Estimates for ideal, clean interfaces

With estimated r2SCAN+rVV10, we obtain for Pnma SrCaGe(001) on F-43m CuI(111)B an ideal work of separation of 0.89 J/m2.
Calculations on PdTe2(0001) on top of BaS3(101) with estimated r2SCAN+rVV10 (remark: this method failed a lab check: work of separation) yield an ideal work of separation of 0.38 J/m2.
With estimated r2SCAN+rVV10, we obtain for Ta2C(0001) on top of Pd3S(001) an ideal work of separation of 4.22 J/m2.
Calculations on Sb(0001) on ZrSi2(001) (C49 structure) with estimated r2SCAN+rVV10 (remark: this method has passed no lab check, and failed one on pairs that react) yield an ideal work of separation of 0.82 J/m2.
Calculations on Fm-3m Cu(100) on P4/mmm NbIr(100) with estimated r2SCAN+rVV10 yield an ideal work of separation of 3.79 J/m2.
With estimated r2SCAN+rVV10, we obtain for Pm-3m TmAu(110) on P213 PdGa(110) an ideal work of separation of 2.86 J/m2.
Calculations on Ni3C(10-14) on top of ZrIr3(110) with estimated r2SCAN+rVV10 yield an ideal work of separation of 4.59 J/m2.
Calculations on BaMoO4(112) on top of Ba2ZnBi2(110) with estimated r2SCAN+rVV10 yield an ideal work of separation of 0.43 J/m2.